Compound; Symmetry; Case; Method; Remark; Result
SbGeSi; Cmcm; (0 1 0) facet; ML-r2SCAN+rVV10; -; work function 4.46 eV
Mg₃BeSe₄; I4mm; V_{Se}×, Se-rich limit; ML-r2SCAN+rVV10; -; energy of formation 4.11 eV
MgMn₂AgAu₄; P4/mmm; -; ML-r2SCAN meta-GGA; -; predicted band gap Eg 0.00 eV
amorphous SiO₂/HfO₂ with a mixed-oxide dipole layer (75% Ca, 25% V); -; -; ML-r2SCAN meta-GGA; "a learned potential made the glass; this method failed a lab check; the HfO2 is largely crystalline"; Vth change -0.661 V
LaZn(110)/In(110) interface; -; -; ML-r2SCAN+rVV10; this method failed a lab check; work of separation (WoS) 1.76 J/m²
PtTe₂(0001)/Y₂SiO₅(101̄) stack; -; -; ML-r2SCAN+rVV10 with HSE06 band edges; this method failed a lab check; electron barrier height 3.18 eV
NaTa0.25Sb0.75O3/KTaO3 on CaZrO3(001); -; -; an ML model of a dielectric-dependent hybrid+SOC; this method failed a lab check; conduction band discontinuity ΔEc (positive if higher in KTaO₃) 0.40 eV
Si₂N₂O(110)/Mo₂GaC(0001) interface; -; -; ML-r2SCAN+rVV10; this method failed a lab check; work of separation (WoS) 3.01 J/m²
In₂Se₂S; Imm2; (1 1 0) facet; an ML model of the study of adsorption in HSE06+D4 (starting from r2SCAN's structures); -; adsorption energy E_ads of CO calculated using HSE06 with the D4 dispersion correction -0.46 eV
C₈H₆ClTaO₄; I4̄; -; ML-r2SCAN+rVV10; -; conduction-band effective mass 6.8 m0
a-Ge₅₃Sn₁₄Se₃₃; -; -; ML-r2SCAN+rVV10; a learned potential made the glass; Young modulus 46.4 GPa
In₅As₄P; Cm; P_{As}; ML-HSE06 hybrid DFT; further charges may be stable; charge-state transition level (+1/0) referenced to the VBM 0.01 eV
amorphous SiO2/HfO2 with an oxide layer of 75% Ce and 25% Ag; -; -; ML-r2SCAN meta-GGA; "a learned potential made the glass; this method failed a lab check; the HfO2 is largely crystalline"; Vth change -0.571 V
RuSiO₃; P3̄1m; (101̄0) facet, from the bulk band edges; ML-HSE06 hybrid DFT; -; ionization energy 5.93 eV
Sn2O; C222; (001) surface; ML-r2SCAN meta-GGA; -; work function 4.34 eV
Y(0001)/Si₃N₄(101̄0) (β-silicon nitride structure) interface; -; -; ML-r2SCAN+rVV10 with HSE06 band edges; -; electron barrier height 3.01 eV
Ir(001)/N-terminated Ta₂N(112̄1) (ε-Fe2N type) interface; -; -; ML-r2SCAN+rVV10; this method failed a lab check; interfacial cleavage energy 3.97 J/m²
Ti₃Al(101̄0)/Ba₃SnO(110) interface; -; -; ML-r2SCAN+rVV10; this method failed a lab check; work of separation (WoS) 1.21 J/m²
TlBr(110) covered by AlN(101̄0); -; -; ML-r2SCAN+rVV10 with HSE06 band edges; -; valence band discontinuity ΔEv (positive if higher in AlN) -0.59 eV
monoclinic BiVO₄(010) covered by Ca₂V₂O₇(101); -; -; ML-r2SCAN+rVV10 with HSE06 band edges; -; valence band discontinuity ΔEv (positive if higher in Ca₂V₂O₇) -0.57 eV
Fe₁₅O₁₆; R3̄m; (101̄4) facet; ML-r2SCAN meta-GGA; -; O adsorption energy (r2SCAN) 0.40 eV
amorphous SiO₂/HfO₂ with a mixed-oxide dipole layer (50% Be, 50% In); -; -; ML-r2SCAN meta-GGA; "a learned potential made the glass; this method failed a lab check; the HfO2 is largely crystalline"; Vth change -0.038 V
AlCrO4F; P63/mmc; -; ML-r2SCAN+rVV10; -; rigidity modulus 39.6 GPa
NaLa2SbO6; P21/c; neutral O vacancy, O-rich; ML-r2SCAN meta-GGA; -; energy of formation 4.42 eV
amorphous 79.5ZrO₂–20.5Y₂O₃ (mol%); -; -; ML-r2SCAN with HSE06's shift; "a learned potential made the glass; this method failed a lab check"; predicted Eg (Tauc) 5.19 eV
K₂CoSnO₄; I4̄; -; ML-r2SCAN+U and HSE06; -; electronic contribution to the dielectric constant 3.07
AgSi₃/HfO₂ interface; -; -; ML-r2SCAN meta-GGA; a learned potential made the glass; unrelaxed work of adhesion 1.85 J/m²
junction between β-Ga₀.₇₅Al₁.₂₅O₃ and β-Al₁.₂₅In₀.₂₅Ga₀.₅O₃, strained to β-Al₁.₂₅In₀.₂₅Ga₀.₅O₃ (2̄01); -; -; an ML model of a dielectric-dependent hybrid+SOC; this method failed a lab check; conduction band discontinuity ΔEc (positive if higher in β-Al₁.₂₅In₀.₂₅Ga₀.₅O₃) -0.28 eV
TaVSbTe6; P-1; (011) surface; ML-r2SCAN+rVV10; -; work function 4.88 eV
TiAl(101)/Y₂Si₂O₇(110) (thortveitite type) interface; -; -; ML-r2SCAN+rVV10 with HSE06 band edges; -; electron barrier height 1.82 eV
ZnCrF₆; R3̄; (011̄2) facet, from the bulk band edges; ML-HSE06 hybrid DFT; -; ionization energy 10.42 eV
monolayer Bi2Te3 on TiS2; -; -; ML-r2SCAN+rVV10 with HSE06 band edges; this method failed a lab check; electron barrier height 0.45 eV